Surrogate-model predictions

Compound  Theory  Remark  Result
P4/mmm TiAl(101) deposited on Pm-3m NbIr3(111)  ML-estimated r²SCAN+rVV10  -  work of separation (WoS) 5.5 J m⁻²
F-43m BP(100) on Fm-3m Li3Sb(100)  ML-estimated r²SCAN+rVV10  -  work of separation (WoS) 1.7 J m⁻²
R-3m PdCoO2(01-12) deposited on R-3m CuRhO2(10-14)  ML-estimated r²SCAN+rVV10  this method failed a lab check: work of separation  work of separation (WoS) 1.6 J m⁻²
R3m NiS(11-20) deposited on Fm-3m Li2O(111)  ML-estimated r²SCAN+rVV10  this method failed a lab check: work of separation  work of separation (WoS) 0.5 J m⁻²
P2_1/m NbSe3(10-1) deposited on I-42d CuInSe2(101)  ML-estimated r²SCAN+rVV10  this method failed a lab check: work of separation  work of separation (WoS) 0.3 J m⁻²
P4/nmm ZrSiS(001) on C2/m MgV2O6(001)  ML-estimated r²SCAN+rVV10  this method failed a lab check: work of separation  work of separation (WoS) 0.4 J m⁻²
Cmcm HfSi2(010) deposited on Fm-3m SrTe(100)  ML-estimated r²SCAN+rVV10  this method failed a lab check: work of separation  work of separation (WoS) 0.7 J m⁻²
Imma Ca3GeO(121) deposited on F-43m BAs(110)  ML-estimated r²SCAN+rVV10  -  work of separation (WoS) 1 J m⁻²
Fm-3m Cu(110) deposited on Fm-3m HgPo(110)  ML-estimated r²SCAN+rVV10  -  work of separation (WoS) 2.2 J m⁻²
P-6m2 MoC(10-10) on F-43m Li2AgSb(100)  ML-estimated r²SCAN+rVV10  this method failed a lab check: work of separation  work of separation (WoS) 1.8 J m⁻²
Fm-3m PbS(100) on P42/mnm MgF2(110)  ML-estimated r²SCAN+rVV10  -  work of separation (WoS) 0.4 J m⁻²
Pm-3m LaSn3(111) deposited on P4_2/mnm MoO2(001)  ML-estimated r²SCAN+rVV10  -  work of separation (WoS) 1.4 J m⁻²
Im-3m K(111) deposited on R-3m Bi2Se3(0001)  ML-estimated r²SCAN+rVV10  this method failed a lab check: work of separation  work of separation (WoS) 0.9 J m⁻²
P6_3/mmc V2GaC(0001) deposited on Pbam Ca2SnO4(010)  ML-estimated r²SCAN+rVV10  this method failed a lab check: work of separation  work of separation (WoS) 4.2 J m⁻²
Ca(001) on CaCO3(10−14) (calcite type)  ML-estimated r²SCAN+rVV10  this method failed a lab check: a work of adhesion's change between two substrates  interfacial cleavage energy 0.9 J m⁻²
I4/mcm Nb5Si3(110) on Pnma P2O5(100)  ML-estimated r²SCAN+rVV10  this method failed a lab check: work of separation  work of separation (WoS) 1 J m⁻²
Cmcm YGe(010) on Fm-3m Ni(111)  ML-estimated r²SCAN+rVV10  -  work of separation (WoS) 3.5 J m⁻²
Fm-3m Pt(110) deposited on Pnma SrHfO3(010)  ML-estimated r²SCAN+rVV10  this method failed a lab check: work of separation  work of separation (WoS) 2.1 J m⁻²
Ba(110) on NbSi2(0001) (C40 structure)  ML-estimated r²SCAN+rVV10  this method has passed no lab check, and failed one on pairs that react  interfacial cleavage energy 1.9 J m⁻²
P4/mmm MnPt(001) on Pnma Ir2Si(001)  ML-estimated r²SCAN+rVV10  -  work of separation (WoS) 4.1 J m⁻²
I4/mmm TiAl3(001) deposited on Fm-3m Cs2PbCl6(100)  ML-estimated r²SCAN+rVV10  this method failed a lab check: work of separation  work of separation (WoS) 0.5 J m⁻²
I4_1/a CaMoO4(101) deposited on P6_3/mmc BaAgSb(10-10)  ML-estimated r²SCAN+rVV10  -  work of separation (WoS) 0.7 J m⁻²
R-3c LaAlO3(11-20) on R-3 MgTiO3(01-12)  ML-estimated r²SCAN+rVV10  -  work of separation (WoS) 1.7 J m⁻²
R-3c IrF3(01-12) on Cmc21 Si2N2O(110)  ML-estimated r²SCAN+rVV10  -  work of separation (WoS) 2.3 J m⁻²
Im-3m Ta(110) deposited on R-3m NaLuS2(0001)  ML-estimated r²SCAN+rVV10  this method failed a lab check: work of separation  work of separation (WoS) 0.4 J m⁻²
Fm-3m KI(100) deposited on P6_3mc CdS(11-20)  ML-estimated r²SCAN+rVV10  -  work of separation (WoS) 0.4 J m⁻²
Im-3m W(110) deposited on Pm-3m RbCaF3(100)  ML-estimated r²SCAN+rVV10  this method failed a lab check: work of separation  work of separation (WoS) 0.6 J m⁻²
C2/m NbTe2(20-1) deposited on C2/c Nb2O5(100)  ML-estimated r²SCAN+rVV10  this method failed a lab check: work of separation  work of separation (WoS) 0.3 J m⁻²
P-3m1 HfTe2(0001) deposited on Pm-3n V3Sb(110)  ML-estimated r²SCAN+rVV10  -  work of separation (WoS) 2.2 J m⁻²
P4_2/mnm FeGa3(111) deposited on F-43m ZnTe(111)B  ML-estimated r²SCAN+rVV10  -  work of separation (WoS) 1.3 J m⁻²
Ce(001) on NbO(110) (niobium monoxide type)  ML-estimated r²SCAN+rVV10  this method has passed no lab check, and failed one on pairs that react  interfacial cleavage energy 3.4 J m⁻²
Fd-3m LaNi2(110) deposited on C2/m TaSb2(001)  ML-estimated r²SCAN+rVV10  -  work of separation (WoS) 2.9 J m⁻²